Surrogate-model predictions

formula & functional & remark & work of separation W$_{sep}$ [J/m2] \\
\hline
Fm-3m TbAs(100) on Pnma SrZrO3(010) & ML-predicted r2SCAN+rVV10 & this method failed a lab check: work of separation & 1.64 \\
Ti(10$\bar{1}$0)/CaTe(100) & ML-predicted r2SCAN+rVV10 & this method failed a lab check: work of separation & 1.5 \\
R-3m KSmS2(0001) on Cmcm CaSO4(001) & ML-predicted r2SCAN+rVV10 & - & 0.23 \\
Fdd2 Y3Ge5(011) on I-42m Cu2CdSnS4(001) & ML-predicted r2SCAN+rVV10 & this method failed a lab check: work of separation & 1.24 \\
Ir(001) on NbSi2(11−21) (C40 structure) & ML-predicted r2SCAN+rVV10 & this method has passed no lab check, and failed one on pairs that react & 5.3 \\
Im-3m Ta(110) on P63/mmc MoS2(0001) & ML-predicted r2SCAN+rVV10 & this method failed a lab check: work of separation & 1.84 \\
Pm-3m KZnF3(110) on Fd-3m ZnAl2O4(110) & ML-predicted r2SCAN+rVV10 & - & 2.22 \\
MgCu$_{2}$(100)/V$_{5}$Si$_{3}$(100) & ML-predicted r2SCAN+rVV10 & - & 3.44 \\
CoSi$_{2}$(111)/MnIr(112) & ML-predicted r2SCAN+rVV10 & - & 3.86 \\
AuSn(10$\bar{1}$1)/HgPo(100) & ML-predicted r2SCAN+rVV10 & - & 1.11 \\
YB$_{6}$(110)/VH$_{2}$(110) & ML-predicted r2SCAN+rVV10 & - & 3.25 \\
AgLaOS(102)/LiF(100) & ML-predicted r2SCAN+rVV10 & - & 0.51 \\